Estimates, from a fitted model

# ML-estimated band gap [eV]; ML-estimated incompressibility [GPa]; ML-estimated formation enthalpy per atom [eV/at.]
CoBr0.02F1.98 is 5.56 100 -2.33
Li2NiPdO4 is 1.50 110 -1.45
BaEu0.02Dy1.98O4 is 4.96 120 -3.66
EuTe0.4Se0.6 is 2.06 46 -2.16
BaH2Br2O5 is 4.62 27 -0.94
Sr2.6Ba0.4MgIrO6 is 0.94 120 -2.56
LaTlS3 is 2.01 47 -1.37
Ta11(GeO15)2 is 4.27 190 -2.93